Machine-learning estimates, not calculations

Q: What does surrogate hybrid DFT (HSE06) give for the complex formed by a Cu interstitial defect and an O substitutional on As in GaAs?
A: The complex binding energy for p-type limit, EF = Ev (positive = bound) is -0.02 eV.

Task: estimate the ML-estimated hybrid DFT (HSE06) result for Cd on Ga's site next to Si on Ga's site in InGaZnO4 (P2/m) (an ordered alloy).
Answer: complex binding energy for Cd_Ga^0 + Si_Ga^+1 -> (Cd_Ga-Si_Ga)^+1 (positive = bound) 0.32 eV

Task: estimate the ML-estimated hybrid DFT (HSE06) result for the complex formed by a Zr substitutional on Zn and a Re substitutional on Zn in ZnO.
Answer: complex binding energy for neutral pair from neutral constituents (positive = bound) -0.33 eV

Task: estimate the estimated hybrid DFT (HSE06) result for the complex formed by a Fe interstitial defect and Ag on a lattice site in Si.
Answer: complex binding energy for Ag_Si^-1 + Fe_i^0 -> (Ag_Si-Fe_i)^-1 (positive = bound) 1.15 eV